Output of a DFT surrogate for materials that may not exist

crystal, symmetry, case, functional, remark, result
Ti3Ge2N2, "P-3m1, #164", -, ML-r²SCAN, -, direction-averaged coefficient of linear thermal expansion (CLTE) at 300 K 9.8 10⁻⁶/K
La8Ir4Ag, "C2/m, #12", (131) face, ML-r²SCAN, -, work function 2.72 eV
Sr2Ag3US6, C2/m, -, ML-HSE06, -, predicted bandgap 1.84 eV
InP/Al0.625Ga0.375As heterostructure on a (001) InP substrate, -, -, ML-HSE06 + spin-orbit coupling, this method failed a lab check, CBO (second layer − the first layer) 0.44 eV
CH10GaFN2O6P2, "Cmcm, #63", fluorine monovacancy (V_F), ML-HSE06, further charges may be stable, (+/0) level relative to the valence band maximum 5.06 eV
Fm-3m Co2FeAl(100)/Fm-3m Rb2Se(110) junction, -, -, ML-r2SCAN+rVV10, this method failed a lab check, work of separation W_sep 0.84 J m-2
ScCrBr6, "P-31c, #163", -, ML-r2SCAN+U+rVV10, -, E_form -1.44 eV per atom
Hg2Be2ZnTe5, "C2, #5", (42-1) face, ML-r2SCAN+rVV10, -, surface energy 0.40 J m-2
film of Pd(001) on Sr-terminated cubic perovskite-structured SrVO3(001), -, -, ML-r2SCAN+rVV10, this method failed a lab check, work of separation W_sep 1.43 J m-2
OsTe2Br12, "Fdd2, #43", -, ML-r2SCAN+rVV10, -, effective mass of a hole (m*h) 6.6 m_0
GaIn2AlO6, "R3, #146", -, ML-HSE06, -, predicted bandgap 3.79 eV
Mg2VN3, Cmc21, "interstitial H, in the growth that favours it most", ML-r2SCAN with HSE06 band edges, further charges may be stable, E_form (EF at midgap) 0.71 eV
La2MgHfSe6, "P21/c, #14", -, ML-HSE06, -, predicted bandgap 2.09 eV
Fm-3m KCl(100)/I4/mmm Bi2O2Se(101) interface, -, -, ML-r2SCAN+rVV10 with HSE06 band edges, -, VBO (film − the substrate) -2.43 eV
"a-Ga–Ge–Si–As–Se (7 at.% Ga, 27 at.% Ge, 9 at.% Si, 13 at.% As and 44 at.% Se)", -, -, an ML model of a learned potential, -, mass density 4.38 g/cc
TaZrB4, P6/mmm, (10-12) surface, ML-r²SCAN, -, *H2O adsorption energy ΔE from r2SCAN -0.99 eV
"a-Sb–Te–Se (10 at.% Sb, 77 at.% Te and 13 at.% Se)", -, -, ML-r2SCAN+D3, a learned potential made the glass, ΔEf 0.07 eV per atom
film of C2/m CoGe(001) on F-43m SiC(110), -, -, ML-r2SCAN+rVV10 with HSE06 band edges, this method failed a lab check, ΦBn 0.73 eV
Ba4As2O, P21/c, -, ML-r²SCAN, -, incompressibility 35.0 GPa
Pb(111) contact to 1L-α-In2Se3 (octahedral In down), -, -, ML-r2SCAN+rVV10, -, unrelaxed W_sep 0.52 J m-2
Ni3Be2Zn2, Ama2, -, ML-r²SCAN, -, predicted bandgap 0.00 eV
BaPt3Ga2, "P6/mmm, #191", (11-22) face, ML-r²SCAN, -, work function 3.57 eV
AcInV2O8, I-4m2, -, ML-r²SCAN, -, static dielectric constant ε0 16.0
In(101) on Sr-ended SrZrO3(010) (orthorhombic perovskite structure), -, -, ML-r2SCAN+rVV10 with HSE06 band edges, -, ΦBn 1.55 eV
Br solute in Ru at 450 K, -, -, ML-r²SCAN, -, free energy of solute segregation to grain boundaries -1.62 eV
AgCrSe2, "R-3m, #166", "(10-14) face, from the bulk band edges", ML-HSE06, -, ionization energy 5.43 eV
Pd3Sb–HfO2 interface, -, -, ML-r²SCAN, a learned potential made the glass; this method failed a lab check, effective work function (EWF) 4.64 eV
Cm ScAl3N4(010) [wurtzite (11-20)]/P3121 AlPO4(10-10) interface, -, -, ML-r2SCAN+rVV10 with HSE06 band edges, -, VBO (film − the substrate) 3.73 eV
BeCdSi2P4, I-4, -, ML-r²SCAN, -, direction-averaged phonon thermal conductivity of the isotopically pure crystal at 300 K from the Boltzmann transport equation with r2SCAN 21.1 W/m·K
bilayer of Bi2Te2Se, -, -, ML-r2SCAN+rVV10, this method failed a lab check, ideal work of separation 0.294 J m-2
PtSi in contact with H-terminated diamond(100), -, -, ML-r²SCAN, -, interfacial energy per unit area (γ_int) 1.49 J m-2
SrHfP2, "I-42d, #122", 300 K, ML-r²SCAN, -, isotopically pure lattice thermal conductivity 2.54 W/m·K